# Predictions of a model fitted to DFT for real and hypothetical materials (not calculations)

Calculations on Na6ScTa3Si6O24 (space group P1) (at 300 K) with ML-r2SCAN meta-GGA yield a v_median of heat-carrying phonons of 3.00 km/s.
With ML-r²SCAN+rVV10 shifted to the HSE06 gap, we obtain for C15Ag17BrO3 (space group #4) an estimated absorption onset relative to the band gap of 0.379 eV.